| crystal | space group | system | functional | remark | result |
|---|---|---|---|---|---|
| In$_{0.1875}$Al$_{0.0625}$Ga$_{0.75}$As–In$_x$Al$_{1-x}$As (x = 0.5625) heterointerface, (001) orientation, at the in-plane lattice constant of GaAs | - | - | ML-HSE06 + SOC | this method failed a lab check | valence band offset E$_v$(first layer) − E$_v$(second layer) 0.09 eV |
| monoclinic AlFeO$_4$ | #15 | - | ML-PBEsol+U | - | static k value 20.4 |
| amorphous B52Al48 oxynitride with 30% N | - | - | ML-r2SCAN+rVV10 | a learned potential made the glass | volumetric mass density 2.58 g/cm^3 |
| Sr4Cu4O11 | Cmmm | neutral Cu vacancy, Cu-rich | ML-r2SCAN+U | - | defect formation enthalpy ΔH$_f$ 3.06 eV |
| Fe2V3O10 | P21/m | (010) surface | ML-r2SCAN+U | - | VBM depth below vacuum 6.46 eV |
| amorphous Ni–Zr–Fe (70 at.% Ni, 17 at.% Zr and 13 at.% Fe) | - | - | ML-DFT (r2SCAN) | a learned potential made the glass; the modulus is about 15% above a fully relaxed glass's | Young modulus 122 GPa |
| monoclinic NaLuF$_4$ | #5 | - | ML-DFT (r2SCAN) | - | m$_e$* 0.56 m₀ |
| alpha-NaFeO2-type KBiSe$_2$ | - | Va$_{K}$ | ML-hybrid DFT (HSE06) | further charges may be stable | (0/-) level relative to the valence band maximum 0.08 eV |
| hexagonal AgNbS$_2$ | #187 | - | ML-r2SCAN+rVV10 | - | enthalpy of formation -0.94 eV per atom |
| orthorhombic ordered AlCrMo$_{0.5}$W$_{0.5}$Se$_5$ | #65 | - | ML-r2SCAN+rVV10 | - | enthalpy of formation -0.71 eV per atom |
| orthorhombic YCoW$_2$C$_4$ | #62 | - | ML-DFT (r2SCAN) | - | electrical resistivity at 300 K 91 uOhm cm |
| rhombohedral cuprous ferrite (01$\bar{1}$2)/orthorhombic iron diselenide (101) heterointerface | - | - | ML-r2SCAN+rVV10 with HSE06 band edges | - | valence band offset E$_v$(film) − E$_v$(substrate) -0.24 eV |
| amorphous Cu73Sr15B12 oxide | - | - | ML-DFT (r2SCAN) | a learned potential made the glass | ε(0) 12.0 |
| tetragonal CuNi$_8$ | #139 | - | ML-DFT (r2SCAN) | - | estimated bandgap energy 0.00 eV |
| β-ThCl$_4$(101)/cubic silicon(111) heterointerface | - | - | ML-r2SCAN+rVV10 with HSE06 band edges | - | valence band offset E$_v$(film) − E$_v$(substrate) -3.28 eV |
| trigonal BeCa$_2$Sn$_3$Te$_6$ | #164 | (01$\bar{1}$4) surface | ML-r2SCAN+rVV10 | - | VBM depth below vacuum 4.26 eV |
| rutile ruthenium dioxide (100) on top of cubic lead selenide (100) | - | - | ML-r2SCAN+rVV10 with HSE06 band edges | this method failed a lab check | barrier height Φ$_{Bn}$ 0.31 eV |
| single-layer molybdenum disulfide/ruthenium(0001) interface | - | - | ML-r2SCAN+rVV10 | - | rigid work of separation 1.71 J/m2 |
| amorphous Al-Mg-O-N (cation ratio Al:Mg = 80:20, N/(N+O) = 0.17) | - | - | ML-r2SCAN+rVV10 | a learned potential made the glass | Young modulus 159 GPa |
| amorphous SiZnGeO$_x$ (Si:Zn:Ge = 44:41:15) | - | - | ML-r2SCAN+rVV10 | a learned potential made the glass | volumetric mass density 3.63 g/cm^3 |
| tetragonal Sr$_4$Ag$_2$N | #139 | Va$_{N}^{0}$, N-rich limit | ML-DFT (r2SCAN) | - | defect formation enthalpy ΔH$_f$ 1.71 eV |
| monoclinic C$_8$H$_{22}$I$_6$N$_2$Pb | #14 | - | ML-DFT (r2SCAN) | - | electronic dielectric permittivity ε$_{el}$ (r2SCAN meta-GGA) 3.89 |
| rhombohedral KNi$_4$Sb$_2$ | #166 | (10$\bar{1}$1) surface | ML-DFT (r2SCAN) | - | surface formation energy 0.83 J/m2 |
| In$_{0.6875}$Al$_{0.3125}$As$_{0.6875}$Sb$_{0.3125}$–In$_{0.5625}$Al$_{0.4375}$As$_{0.5625}$Sb$_{0.4375}$ heterointerface, (001) orientation, at the in-plane lattice constant of InAs | - | - | ML-HSE06 + SOC | this method failed a lab check | conduction band offset E$_c$(second layer) − E$_c$(first layer) 0.26 eV |
| amorphous Si78Y22 oxynitride with 12% N | - | - | ML-hybrid DFT (HSE06) | a learned potential made the glass | estimated E$_g$ (with band tails) 4.99 eV |
| amorphous As51Al49 oxynitride with 24% N | - | - | ML-DFT (r2SCAN) | a learned potential made the glass | estimated E$_g$ (with band tails) 2.82 eV |
| Ba2YScS5 | P-1 | neutral S vacancy, S-rich | ML-r2SCAN+rVV10 | - | defect formation enthalpy ΔH$_f$ 4.52 eV |
| CuO | Fm-3m | O migration by the vacancy mechanism, charge: -2, path: the easiest | ML-r2SCAN+U on a learned potential's paths | - | activation energy for migration 1.50 eV |
| platinum ditelluride in contact with 3C-SiC(100) | - | - | ML-r2SCAN with HSE06 band edges | this method failed a lab check | barrier height Φ$_{Bn}$ 0.38 eV |
| tetragonal GaCrNbO$_6$ | #102 | - | ML-hybrid DFT (HSE06) | - | electronic contribution to the dielectric constant 6.29 |
| KMnF3 | R3c | (01-15) surface | ML-r2SCAN+U | - | surface formation energy 0.57 J/m2 |
| rhombohedral Rb$_4$HgBr$_6$ | #167 | (10$\bar{1}$4) surface, from the bulk band edges | ML-hybrid DFT (HSE06) | - | VBM depth below vacuum 6.24 eV |